compound  symmetry  system  method  remark  result
Cs2F12KSc3  R-3m, #166  -  ML-r2SCAN  -  electron DOS mass m_de 9.7 m₀
AuCuIn2S4  Fmm2, #42  substitutional tin impurity at the indium site (Sn_In)  ML-r²SCAN with HSE06 band edges  further charges may be stable  E_CBM - E(+/0) 0.33 eV